Estimated by a model fitted to DFT

hexagonal CdSe(10$\bar{1}$0) on RbAgO(110) was studied in estimated r2SCAN+rVV10, where its work of separation equals 0.41 J/m².

Fm-3m LaH2(110) on P63/mcm Sc5Ge3(10-10) was studied in estimated r2SCAN+rVV10, where its work of separation equals 1.63 J/m².

F-43m CdTe(100) on Pm-3m KHgF3(100) was studied in estimated r2SCAN+rVV10, where its work of separation equals 1.17 J/m².

MgAu(100) on Co$_{2}$Si(100) was studied in estimated r2SCAN+rVV10, where its work of separation equals 3.26 J/m².